Estimated by a model fitted to DFT

bixbyite Sc2O3, silicon substituting for oxygen next to a lithium atom at an interstitial site / ML-estimated HSE06 / energy released by the reaction Si_O(+2) + Li_i(+1) → Si_O–Li_i(+3): -0.04 eV
monoclinic HfO2 (space group P21/c), nearest-neighbour pair of Cr at an interstitial site and the Ag_Hf substitutional defect / estimated HSE06 / binding energy of the pair in charge state 0: 3.32 eV
zinc-blende InP (space group F-43m), first-neighbour pair formed by the Hf_In substitutional defect and the O-on-P substitution / ML-estimated HSE06 / binding energy (positive if they attract) (Hf_In(+1) + O_P(0) + e⁻ → Hf_In–O_P(0)): 0.63 eV
bixbyite Y2O3, complex of Ba on the Y site and an extra, interstitial K atom / ML-predicted HSE06 / defect-pair binding energy for Ba_Y(-1) + K_i(+1) → Ba_Y–K_i(0): 0.39 eV